{"formula": "melt-quenched amorphous Lu-Ge-La-Si-O (cation ratio Lu:Ge:La:Si = 41:29:20:10)", "xc": "ML-r2SCAN+rVV10", "remark": "a learned potential made the glass", "mass density [g/cm³]": 6.59}
{"formula": "amorphous Hf83Y12Al5 oxide", "xc": "ML-r2SCAN+rVV10", "remark": "a learned potential made the glass", "mass density [g/cm³]": 8.80}
{"formula": "melt-quenched amorphous iron-antimony-selenium (25 at.% Fe, 14 at.% Sb and 61 at.% Se)", "xc": "ML-r2SCAN+rVV10", "remark": "a learned potential made the glass", "mass density [g/cm³]": 5.11}
{"formula": "melt-quenched amorphous W-Zr-Y-Sc-O (cation ratio W:Zr:Y:Sc = 47:21:19:13)", "xc": "ML-r2SCAN+rVV10", "remark": "a learned potential made the glass", "mass density [g/cm³]": 5.71}
{"formula": "melt-quenched amorphous Y32Sc11.8O37.1N19.1", "xc": "ML-r2SCAN+rVV10", "remark": "a learned potential made the glass", "mass density [g/cm³]": 4.76}
{"formula": "melt-quenched amorphous phosphorus-tellurium-selenium (8 at.% P, 22 at.% Te and 70 at.% Se)", "xc": "ML-r2SCAN+rVV10", "remark": "a learned potential made the glass", "mass density [g/cm³]": 4.52}
{"formula": "melt-quenched amorphous Te34Al7O20.1N38.9", "xc": "ML-r2SCAN+rVV10", "remark": "a learned potential made the glass", "mass density [g/cm³]": 4.83}
{"formula": "melt-quenched amorphous Si31.1B5.8Zn1.9O37.3N23.8", "xc": "ML-r2SCAN+rVV10", "remark": "a learned potential made the glass", "mass density [g/cm³]": 2.58}
{"formula": "amorphous Pd60Si40 oxynitride with 48% N", "xc": "ML-r2SCAN+rVV10", "remark": "a learned potential made the glass", "mass density [g/cm³]": 4.74}
{"formula": "amorphous In40As5Se55", "xc": "ML-r2SCAN+rVV10", "remark": "a learned potential made the glass", "mass density [g/cm³]": 5.60}
{"formula": "melt-quenched amorphous Ga-doped SiO2 (21 cation % Ga)", "xc": "ML-r2SCAN+rVV10", "remark": "a learned potential made the glass", "mass density [g/cm³]": 2.60}
{"formula": "melt-quenched amorphous gallium-selenium (3 at.% Ga and 97 at.% Se)", "xc": "ML-r2SCAN+rVV10", "remark": "a learned potential made the glass", "mass density [g/cm³]": 4.21}
{"formula": "amorphous Y47Si30Al23 oxide", "xc": "ML-r2SCAN+rVV10", "remark": "a learned potential made the glass", "mass density [g/cm³]": 4.00}
{"formula": "melt-quenched amorphous lanthanum-tungsten-tellurium (19 at.% La, 10 at.% W and 71 at.% Te)", "xc": "ML-r2SCAN+rVV10", "remark": "a learned potential made the glass", "mass density [g/cm³]": 6.15}
{"formula": "amorphous cobalt-tungsten-boron (58 at.% Co, 12 at.% W and 30 at.% B)", "xc": "ML-r²SCAN", "remark": "a learned potential made the glass", "mass density [g/cm³]": 10.19}
{"formula": "melt-quenched amorphous phosphorus-tellurium-selenium (16 at.% P, 35 at.% Te and 49 at.% Se)", "xc": "ML-r2SCAN+rVV10", "remark": "a learned potential made the glass", "mass density [g/cm³]": 4.64}
{"formula": "amorphous Sb29Hf18Se26Te27", "xc": "ML-r2SCAN+rVV10", "remark": "a learned potential made the glass", "mass density [g/cm³]": 6.64}
{"formula": "melt-quenched amorphous In-Al-Ge-Ga-O (cation ratio In:Al:Ge:Ga = 64:16:12:8)", "xc": "ML-r2SCAN+rVV10", "remark": "a learned potential made the glass", "mass density [g/cm³]": 5.98}
{"formula": "amorphous Si63Sr24Ta7Fe6 oxide", "xc": "ML-r2SCAN+rVV10", "remark": "a learned potential made the glass", "mass density [g/cm³]": 3.46}
{"formula": "amorphous tungsten-tantalum-nickel (68 at.% W, 28 at.% Ta and 4 at.% Ni)", "xc": "ML-r²SCAN", "remark": "a learned potential made the glass", "mass density [g/cm³]": 16.65}
{"formula": "amorphous Al77Zr14Co9", "xc": "ML-r²SCAN", "remark": "a learned potential made the glass", "mass density [g/cm³]": 4.15}
{"formula": "melt-quenched amorphous Hf34.8Y4.3O30.4N30.4", "xc": "ML-r2SCAN+rVV10", "remark": "a learned potential made the glass", "mass density [g/cm³]": 9.55}
{"formula": "amorphous Sn24As4Se72", "xc": "ML-r2SCAN+rVV10", "remark": "a learned potential made the glass", "mass density [g/cm³]": 4.78}
{"formula": "melt-quenched amorphous germanium-antimony-tellurium-sulfur (18 at.% Ge, 8 at.% Sb, 26 at.% Te and 48 at.% S)", "xc": "ML-r2SCAN+rVV10", "remark": "a learned potential made the glass", "mass density [g/cm³]": 3.90}
{"formula": "melt-quenched amorphous (Bi0.91B0.09)2O3", "xc": "ML-r2SCAN+rVV10", "remark": "a learned potential made the glass", "mass density [g/cm³]": 8.13}
{"formula": "melt-quenched amorphous Si24.6B11.1Ca4O41.7N18.7", "xc": "ML-r2SCAN+rVV10", "remark": "a learned potential made the glass", "mass density [g/cm³]": 2.44}
{"formula": "amorphous molybdenum-tungsten-cobalt (71 at.% Mo, 19 at.% W and 10 at.% Co)", "xc": "ML-r²SCAN", "remark": "a learned potential made the glass", "mass density [g/cm³]": 11.69}
{"formula": "amorphous copper-cobalt-phosphorus (70 at.% Cu, 19 at.% Co and 11 at.% P)", "xc": "ML-r²SCAN", "remark": "a learned potential made the glass", "mass density [g/cm³]": 8.41}
{"formula": "melt-quenched amorphous Zn-Ge-W-In-O (cation ratio Zn:Ge:W:In = 36:33:23:8)", "xc": "ML-r2SCAN+rVV10", "remark": "a learned potential made the glass", "mass density [g/cm³]": 5.47}
{"formula": "amorphous Si68B15P12Ga5 oxide", "xc": "ML-r2SCAN+rVV10", "remark": "a learned potential made the glass", "mass density [g/cm³]": 2.27}
{"formula": "melt-quenched amorphous aluminum-selenium-sulfur (53 at.% Al, 14 at.% Se and 33 at.% S)", "xc": "ML-r2SCAN+rVV10", "remark": "a learned potential made the glass", "mass density [g/cm³]": 2.85}
{"formula": "amorphous Sn73Al22Ta5 oxide", "xc": "ML-r2SCAN+rVV10", "remark": "a learned potential made the glass", "mass density [g/cm³]": 6.15}